Ba2Si5N8 [Pmn21], C_N defect, at the chemical potential limit most favorable to the defect by ML-r2SCAN with HSE06 band edges (remark: further charges may be stable) → energy of defect formation with the Fermi level at the gap centre 1.1 eV
NdOI [P4/nmm], O_i defect, at the chemical potential limit most favorable to the defect by ML-r2SCAN with HSE06 band edges (remark: further charges may be stable) → energy of defect formation with the Fermi level at the gap centre 2.2 eV
Ge3SiO8 [P3221], F_O defect, at the chemical potential limit most favorable to the defect by ML-r2SCAN with HSE06 band edges (remark: further charges may be stable) → energy of defect formation with the Fermi level at the gap centre 0.6 eV
In4AlSb5 [R3m], Al_In defect, at the chemical potential limit most favorable to the defect by ML-r2SCAN+rVV10 with HSE06 band edges (remark: further charges may be stable) → energy of defect formation with the Fermi level at the gap centre 0.0 eV
La2AgAlS5 [Cmc21], Rh_S defect by an ML model of the study of a defect (r2SCAN, against HSE06's band edges) (remark: further charges may be stable) → ΔEf of the defect at midgap under optimal growth conditions for its formation 3.0 eV
Mg2Ti3O8 [P63mc], H_i defect by an ML model of the study of a defect (r2SCAN, against HSE06's band edges) (remark: further charges may be stable) → ΔEf of the defect at midgap under optimal growth conditions for its formation -0.7 eV
molybdenum(IV) selenide [R3m], Na_i defect by an ML model of the study of a defect (r2SCAN+rVV10, against HSE06's band edges) (remark: further charges may be stable) → ΔEf of the defect at midgap under optimal growth conditions for its formation 1.7 eV
AlAs [P1], Al on As's site, in the growth that favours it most by ML-r2SCAN with HSE06 band edges (remark: further charges may be stable) → energy of defect formation with the Fermi level at the gap centre 3.0 eV
FeAlO3 [Pnma], N_Fe defect, at the chemical potential limit most favorable to the defect by ML-r2SCAN with HSE06 band edges (remark: further charges may be stable) → energy of defect formation with the Fermi level at the gap centre 5.8 eV
SrDy2O4 [Pnma], interstitial Cu by an ML model of the study of a defect (r2SCAN, against HSE06's band edges) (remark: further charges may be stable) → ΔEf of the defect at midgap under optimal growth conditions for its formation 2.8 eV
ZnBeTe2 [Cmmm], H_i defect by an ML model of the study of a defect (r2SCAN, against HSE06's band edges) (remark: further charges may be stable) → ΔEf of the defect at midgap under optimal growth conditions for its formation 1.5 eV
MoTe2 [R3m], Bi on Te's site, in the growth that favours it most by ML-r2SCAN+rVV10 with HSE06 band edges (remark: further charges may be stable) → energy of defect formation with the Fermi level at the gap centre 0.6 eV